Neural-network predictions for known or invented materials:

We ran ML-r2SCAN with hybrid band edges on amorphous La0.8Zr0.2O1.6 on GaN (remark: a learned potential made the glass; this method failed a lab check) and found that its conduction band offset ΔEc (positive if lower in GaN) is 1.8 eV.

We ran ML-r2SCAN with hybrid band edges on a film of a-Al₀.₉Nd₀.₁O₀.₉₁N₀.₃₉ on 4H-SiC (remark: a learned potential made the glass; this method failed a lab check; 4f levels left out) and found that its conduction band offset ΔEc (positive if lower in 4H-SiC) is 0.7 eV.

When amorphous TiO2 on SiGe is calculated with ML-r2SCAN with hybrid band edges (remark: a learned potential made the glass; this method failed a lab check), the conduction band offset ΔEc (positive if lower in SiGe) is 0.4 eV.

When a film of a-Al₀.₈Sn₀.₂O₀.₉₇N₀.₄₂ on GaN is calculated with ML-r2SCAN with hybrid band edges (remark: a learned potential made the glass; this method failed a lab check), the conduction band offset ΔEc (positive if lower in GaN) is 0.4 eV.

We ran ML-r2SCAN with hybrid band edges on a film of a-Ga₀.₆Si₀.₄O₁.₇ on Ge (remark: a learned potential made the glass; this method failed a lab check) and found that its conduction band offset ΔEc (positive if lower in Ge) is 1.7 eV.

We ran ML-r2SCAN with hybrid band edges on a film of a-Si₀.₈Sn₀.₂O₂ on 1L MoS₂ (remark: a learned potential made the glass; this method failed a lab check) and found that its conduction band offset ΔEc (positive if lower in MoS₂) is 1.4 eV.

We ran ML-r2SCAN with hybrid band edges, after melting in r2SCAN on amorphous Nb0.6Hf0.4O2.3 on GaAs (remark: this method failed a lab check) and found that its conduction band offset ΔEc (positive if lower in GaAs) is 0.9 eV.

We ran ML-r2SCAN with hybrid band edges on a film of a-Y₀.₈Si₀.₂O₁.₆ on Si (remark: a learned potential made the glass; this method failed a lab check) and found that its conduction band offset ΔEc (positive if lower in Si) is 2.0 eV.

We ran ML-r2SCAN with hybrid band edges on a film of a-Lu₂Zr₂O₇ on GaN (remark: a learned potential made the glass; this method failed a lab check) and found that its conduction band offset ΔEc (positive if lower in GaN) is 1.5 eV.

When a film of a-Hf₀.₈Er₀.₂O₁.₉ on GaN is calculated with ML-r2SCAN with hybrid band edges (remark: a learned potential made the glass; this method failed a lab check; 4f levels left out), the conduction band offset ΔEc (positive if lower in GaN) is 1.8 eV.

When amorphous Sc0.6Ga0.4O1.5 on SiGe3 is calculated with ML-r2SCAN with hybrid band edges (remark: a learned potential made the glass; this method failed a lab check), the conduction band offset ΔEc (positive if lower in SiGe₃) is 1.7 eV.

We ran ML-r2SCAN with hybrid band edges on a film of a-Be₀.₆Ge₀.₄O₁.₂N₀.₁₃ on 4H-SiC (remark: a learned potential made the glass; this method failed a lab check) and found that its conduction band offset ΔEc (positive if lower in 4H-SiC) is 0.5 eV.

We ran ML-r2SCAN with hybrid band edges on a film of a-Si₀.₉Er₀.₁O₁.₆₇N₀.₁₉ on Ge (remark: a learned potential made the glass; this method failed a lab check; 4f levels left out) and found that its conduction band offset ΔEc (positive if lower in Ge) is 4.0 eV.

When amorphous Ba0.9Nd0.1O1.05 on GaN is calculated with ML-r2SCAN with hybrid band edges (remark: a learned potential made the glass; this method failed a lab check; 4f levels left out), the conduction band offset ΔEc (positive if lower in GaN) is 0.8 eV.

When amorphous Dy0.9Ho0.1O0.91N0.39 on GaN is calculated with ML-r2SCAN with hybrid band edges (remark: a learned potential made the glass; this method failed a lab check; 4f levels left out), the conduction band offset ΔEc (positive if lower in GaN) is 0.8 eV.

When a film of a-Al₀.₉In₀.₁O₁.₂₉N₀.₁₄ on GaN is calculated with ML-r2SCAN with hybrid band edges (remark: a learned potential made the glass; this method failed a lab check), the conduction band offset ΔEc (positive if lower in GaN) is 1.3 eV.

We ran ML-r2SCAN with hybrid band edges on amorphous Ti0.6Ta0.4O2.2 on 4H-SiC (remark: a learned potential made the glass; this method failed a lab check) and found that its conduction band offset ΔEc (positive if lower in 4H-SiC) is -0.1 eV.

We ran ML-r2SCAN with hybrid band edges on a film of a-Zr₀.₆Si₀.₄O₂ on Si (remark: a learned potential made the glass; this method failed a lab check) and found that its conduction band offset ΔEc (positive if lower in Si) is 1.6 eV.

We ran ML-r2SCAN with hybrid band edges on a film of a-Si₀.₉Cu₀.₁O₁.₉ on GaSb (remark: a learned potential made the glass; this method failed a lab check) and found that its conduction band offset ΔEc (positive if lower in GaSb) is 3.3 eV.

When amorphous Ba0.8Nb0.2Te1.11N0.12 on 4H-SiC is calculated with ML-r2SCAN with hybrid band edges (remark: a learned potential made the glass; this method failed a lab check), the conduction band offset ΔEc (positive if lower in 4H-SiC) is 0.2 eV.

When a film of a-Ta₀.₈Ga₀.₂O₂.₃ on 1L MoS₂ is calculated with ML-r2SCAN with hybrid band edges (remark: a learned potential made the glass; this method failed a lab check), the conduction band offset ΔEc (positive if lower in MoS₂) is 1.2 eV.

We ran ML-r2SCAN with hybrid band edges on a film of a-B₂Hf₂O₇ on Si₃Ge (remark: a learned potential made the glass; this method failed a lab check) and found that its conduction band offset ΔEc (positive if lower in Si₃Ge) is 2.3 eV.

When amorphous Al0.8N0.2O1.5 on GaN is calculated with ML-r2SCAN with hybrid band edges (remark: a learned potential made the glass; this method failed a lab check), the conduction band offset ΔEc (positive if lower in GaN) is 2.6 eV.

When amorphous Ge0.9In0.1O1.95 on 4H-SiC is calculated with ML-r2SCAN with hybrid band edges (remark: a learned potential made the glass; this method failed a lab check), the conduction band offset ΔEc (positive if lower in 4H-SiC) is -0.4 eV.

We ran ML-r2SCAN with hybrid band edges on amorphous Ga0.8Ta0.2O1.7 on monolayer MoS2 (remark: a learned potential made the glass; this method failed a lab check) and found that its conduction band offset ΔEc (positive if lower in MoS₂) is 0.8 eV.

We ran ML-r2SCAN with hybrid band edges on amorphous Al0.9Nb0.1O1.6 on SiGe (remark: a learned potential made the glass; this method failed a lab check) and found that its conduction band offset ΔEc (positive if lower in SiGe) is 1.7 eV.

When a film of a-Ti₀.₈Y₀.₂O₁.₉ on GaN is calculated with ML-r2SCAN with hybrid band edges (remark: a learned potential made the glass; this method failed a lab check), the conduction band offset ΔEc (positive if lower in GaN) is 0.7 eV.

When a film of a-Sr₀.₆Ta₀.₄O₁.₆ on Si is calculated with ML-r2SCAN with hybrid band edges (remark: a learned potential made the glass; this method failed a lab check), the conduction band offset ΔEc (positive if lower in Si) is 1.3 eV.

When a film of a-Si₀.₆Dy₀.₄O₁.₈ on 1L MoS₂ is calculated with ML-r2SCAN with hybrid band edges (remark: a learned potential made the glass; this method failed a lab check; 4f levels left out), the conduction band offset ΔEc (positive if lower in MoS₂) is 2.9 eV.

When a film of a-Ta₀.₆Ti₀.₄O₁.₄N₀.₆ on GaN is calculated with ML-r2SCAN with hybrid band edges (remark: a learned potential made the glass; this method failed a lab check), the conduction band offset ΔEc (positive if lower in GaN) is 0.4 eV.

We ran ML-r2SCAN with hybrid band edges on a film of a-Al₀.₉Hf₀.₁O₁.₅₅ on 1L WSe₂ (remark: a learned potential made the glass; this method failed a lab check) and found that its conduction band offset ΔEc (positive if lower in WSe₂) is 1.4 eV.

When a film of a-Hf₀.₇Dy₀.₃O₁.₅₉N₀.₁₈ on GaN is calculated with ML-r2SCAN with hybrid band edges (remark: a learned potential made the glass; this method failed a lab check; 4f levels left out), the conduction band offset ΔEc (positive if lower in GaN) is 1.6 eV.